Compound & Space group & System & Functional & Remark & Result \\
\hline
MnH6Ba2P2O6 & P-1 & - & ML-r2SCAN & - & E_coh per atom 4.44 eV/atom \\
yttrium titanium nitride (YTi4N6) & Cmcm & - & ML-r2SCAN & - & figure of merit ρλ along the optimal transport axis 17.1 ×10⁻¹⁶ Ω m² \\
LuBO3 & Pccm & - & ML-r2SCAN & - & gravimetric heat capacity at constant volume (298 K) 0.349 kJ/(kg K) \\
Cu2ZnSnTe2Se2 & Fmm2 & - & ML-r2SCAN+rVV10 & - & bulk modulus under hydrostatic loading 59 GPa \\
orthorhombic Zr2WO4(PO4)2 & - & H in an interstitial position (H_i), at the allowed chemical potentials that minimize its formation energy & ML-r2SCAN with HSE06 band edges & further charges may be stable & formation energy at the VBM for charge state 0 1.87 eV \\
InAlSiS4 & I222 & - & ML-r2SCAN+rVV10 shifted to the HSE06 gap & - & static index of refraction (electronic only) 2.40 \\
lithium calcium copper nitride (Li2CaCu2N2) & Cm & - & ML-r2SCAN shifted to the HSE06 gap & - & static index of refraction (electronic only) 2.87 \\
Ag2CuPtO4 & I-42m & - & ML-r2SCAN+rVV10 & probably metallic, and in good metals electrons carry most of the heat & κ_min 0.723 W/mK \\
MgFeAg2 & Fm-3m & - & ML-r2SCAN & - & imaginary part of the interband dielectric function at 2 eV 11.9 \\
CaLaAuSe3 & Cmcm & - & ML-r2SCAN+rVV10 & - & largest phonon band gap 0 cm-1 \\
KSc2Nb3Ru8Sn5 & P4/mmm & - & ML-r2SCAN+rVV10 & - & Young's modulus E 112 GPa \\
Ni(111) on top of Ta2C(0001) (anti-CdI2 structure) & - & - & ML-r2SCAN+rVV10 & this method failed a lab check & adhesion work (no more than twice the surface energy of the metal) 4.91 J/m^2 \\